Rough figures, taken from calculations and perturbed at random

A nitrogen atom occupying an oxygen lattice site paired with hydrogen in an interstitial position in HfO2 (hafnium oxide) in Pca2_1 was studied in approximate HSE06, where its transition level above valence band (0/-2) equals 4.94 eV.